Predictions of a model fitted to DFT

With ML-r2SCAN+rVV10, we obtain for Zn (0001) on a RhSi (001) (FeSi type) substrate (remark: this method failed a lab check) a separation work of 1.77 J m⁻².
Calculations on Sr5V6O18 (space group #44) with ML-r²SCAN yield a compression modulus of 166 GPa.
With ML-r2SCAN+rVV10 with HSE06 band edges, we obtain for AgCd2GaS4 (100) on top of SrWO4 (001) a VBO (AgCd2GaS4 relative to SrWO4) of 2.34 eV.
With ML-r2SCAN+rVV10, we obtain for Mg5Al2Te8 (space group I-4m2) an electron band mass of 0.32 m_e.
With ML-r²SCAN, we obtain for In3Ga9Bi6C2O31 (space group #2) an ion-clamped dielectric constant (r²SCAN) of 4.53.
Calculations on 1L-ZrS3/ZrSiSe with ML-r2SCAN+rVV10 with HSE06 band edges (remark: this method failed a lab check) yield an n-type Schottky barrier height of 0.29 eV.
With ML-r²SCAN, we obtain for non-crystalline As–P–Te (21 at.% As, 25 at.% P and 54 at.% Te) (remark: a learned potential made the glass) a static dielectric constant of 26.3.
Calculations on the (001) surface of LuSc18Ni2Te6Ir3 (space group P-1) with ML-RPBE yield a RPBE adsorption energy of O of -3.05 eV.
Calculations on Rb2SiTe2Se (space group #12) with ML-r2SCAN+rVV10 yield an estimated band gap of 1.87 eV.
Calculations on Nd2O2Se (0001) on top of rhombohedral MoS2 (0001), coincidence cell 2 with ML-r2SCAN+rVV10 with HSE06 band edges (remark: 4f levels left out) yield a VBO (Nd2O2Se relative to MoS2) of 0.62 eV.
With ML-r2SCAN with HSE06 band edges, we obtain for a vacancy on the titanium sublattice in barium orthotitanate (Ba2TiO4) (space group #42) (at the allowed chemical potentials that minimize its formation energy) (remark: further charges may be stable) an E_form (EF at midgap) of 1.92 eV.
Calculations on the (001) surface of Ca3GaN3 (space group P21/c) with ML-r²SCAN yield an ionization potential (IP) of 2.70 eV.